Machine-learning estimates, not calculations

hexagonal WC (10-10)/tetragonal ZnSnAs2 (110) interface by ML-predicted r²SCAN+rVV10 (remark: this method failed a lab check: work of separation) → interfacial work of separation 1.64 J/m²
hexagonal Hf (10-11)/orthorhombic SrCaGe (001) interface by ML-predicted r²SCAN+rVV10 (remark: this method failed a lab check: work of separation) → interfacial work of separation 1.71 J/m²